# Properties predicted by machine learning for materials that may not exist (not calculations)

[ML-DFT-HSE06] Ta2O5 (space group Cm), V on Ta's site (remark: further charges may be stable): ε(1-/0) − Ev = 2.5 eV
[ML-DFT-HSE06] TeO2 (space group P63/mmc), F on Te's site (remark: further charges may be stable): ε(1-/0) − Ev = 0.9 eV
[ML-DFT-HSE06] α-gallium germanium telluride, As_Te (remark: further charges may be stable): ε(1-/0) − Ev = 0.0 eV
[ML-r²SCAN with HSE06 band edges] Li3Zn2SbO6 (space group C2/m), W_Sb (remark: further charges may be stable): ε(1-/0) − Ev = 4.2 eV
[ML-r²SCAN with HSE06 band edges] Y12Hf3ZrAg12Se32 (space group P2/m), N_Hf (remark: further charges may be stable): ε(1-/0) − Ev = 0.3 eV
[ML-DFT-HSE06] MoO3 (molybdenum trioxide) (space group P21/m), N_O (remark: further charges may be stable): ε(1-/0) − Ev = 2.0 eV
[ML-DFT-HSE06] HfW2O8 (hafnium tungstate) (space group P213), H_i (remark: further charges may be stable): ε(1-/0) − Ev = 4.7 eV
[ML-r²SCAN with HSE06 band edges] La3Ga2CrO9 (space group P212121), As on Cr's site (remark: further charges may be stable): ε(1-/0) − Ev = 3.7 eV